Values estimated by a neural network for possibly hypothetical materials (not first-principles results):

Calculations on Pd(111)/CrB-type TaB(111) with ML-r2SCAN+rVV10 (remark: this method failed a lab check) yield a work of separation of 4.68 J/m². Calculations on an Al(111) [Fm3̄m] contact to MgI₂(011̄1) [P3̄m1], coincidence cell 4 with ML-r2SCAN+rVV10 with HSE06 band edges (remark: this method failed a lab check) yield an electron barrier of 1.90 eV. Calculations on a CoIr₃(211) slab in Pm3̄m with ML-r²SCAN yield a surface energy of 2.71 J/m2. Calculations on O at the N position in chalcopyrite ZnSiN₂ (in the growth that favours it most) with ML-r2SCAN with HSE06 band edges (remark: further charges may be stable) yield a formation energy with Fermi level in mid gap of 0.35 eV. With ML-r²SCAN, we obtain for the TaIr₃/AlAs(110) contact an interface energy of 1.22 J/m². With ML-r2SCAN+rVV10, we obtain for CsRbP₃ in Pmma (at 300 K) an isotopically pure lattice thermal conductivity of 0.57 W/(m K). With ML-r2SCAN+rVV10, we obtain for a-In₀.₈La₀.₂OxNy (N/(N+O) = 0.31) (remark: a learned potential made the glass) a density of 6.66 g/cm³. With ML-RPBE, we obtain for a Sr₂LaOsO₆(001) slab in P2₁/c an adsorption energy of N by RPBE of 1.47 eV. Calculations on the Ge–Si antisite pair in Hf₂SiGe₃ in Pmma (charge: 0) with ML-r²SCAN yield an energy to exchange two nearby atoms of 0.04 eV. Calculations on B₅Fe₇₄Nb₁₁Si₁₀ metallic glass with ML-r²SCAN (remark: a learned potential made the glass) yield a formation energy of 0.03 eV/atom. Calculations on the a-Be₀.₉Ti₀.₁O₁.₁/1L-MoTe₂ interface with ML-r2SCAN with hybrid band edges (remark: a learned potential made the glass; this method failed a lab check) yield an electron barrier of 2.10 eV. With ML-r2SCAN+rVV10, we obtain for a CuTe(001) [Pmmn]/PrB₆(111) [Pm3̄m] stack (remark: this method failed a lab check) a work of separation of 0.48 J/m². With ML-r²SCAN, we obtain for crystalline NbTi on amorphous ZrO2 (remark: a learned potential made the glass) a unrelaxed work of separation of 4.21 J/m². Calculations on Sr₂RhSn in Amm2 with ML-r²SCAN (remark: without LO-TO splitting) yield a highest zone-center phonon of 183 cm-1. With ML-r2SCAN+rVV10 with HSE06 band edges, we obtain for a MoP(0001) [P6̄m2] contact to CdS(100) [F4̄3m] (remark: this method failed a lab check) an electron barrier of 0.53 eV. Calculations on LaHf₂Os₂ in I4/mmm with ML-r²SCAN yield a plasma frequency of 3.91 eV. With ML-DD-RSH-CAM, we obtain for O at the F position in ZrF₄ in P2₁/c (remark: further charges may be stable) a transition level above valence band (+1/0) of 4.08 eV. With ML-r²SCAN, we obtain for K₃AgTe₂ in Ibam a mean linear thermal expansion at 300 K of 25.9 ppm/K. With ML-r²SCAN, we obtain for LuBO₃ in Pnma a predicted band gap of 5.57 eV. Calculations on Eu and Al on each other's sites in LiEu2Al in P4/mmm (charge: 0) with ML-r²SCAN yield an energy to exchange two nearby atoms of 1.68 eV. With ML-r2SCAN+rVV10 with HSE06 band edges, we obtain for P3121 BeF2(10-10) on I-42d CuGaSe2(101) a valence offset (film less substrate) of -6.36 eV. Calculations on a FeAs₂(010) [Pnnm]/Sr(101̄0) [P6₃/mmc] stack with ML-r2SCAN+rVV10 (remark: this method failed a lab check) yield a work of separation of 2.02 J/m². With ML-HSE06, we obtain for Co at the Sc position in Ba₃ScN₃ in Cmce (remark: further charges may be stable) a transition level above valence band (+1/0) of 0.57 eV. With ML-r2SCAN+rVV10, we obtain for 1L-MoSe₂ contacted by Pt(100) a unrelaxed work of separation of 1.43 J/m². With ML-r2SCAN+D4, we obtain for ZnPdScF₇ in P2₁ a predicted band gap of 2.05 eV. With ML-r²SCAN, we obtain for the (130) surface of Na2PuF6 in Immm (from the bulk band edges) an ionization potential of 7.25 eV. Calculations on Co2CuGe2 in P-6m2 with ML-r²SCAN yield a bulk modulus of 164 GPa. With ML-r2SCAN+rVV10, we obtain for bilayer AgPH₂O₂ (remark: this method failed a lab check) a work of separation of 0.233 J/m². With ML-r²SCAN, we obtain for the W–Ta antisite pair in Ta₃W₁₃ in Pm3̄m (charge: 0) an energy to exchange two nearby atoms of 0.19 eV. With ML-r2SCAN+rVV10, we obtain for a-ZnO-Ga₂O₃-In₂O₃-GeO₂ (21.6 mol% GeO₂, 17.6 mol% Ga₂O₃ and 17.6 mol% In₂O₃, balance ZnO) (remark: a learned potential made the glass) a Young's modulus of 96 GPa. With ML-r²SCAN, we obtain for the Au/InAlP₂(001) contact an interface energy of 0.41 J/m². Calculations on Ca₅CrPtN₆ in Immm (at 300 K) with ML-r²SCAN yield an isotopically pure lattice thermal conductivity of 5.7 W/(m K).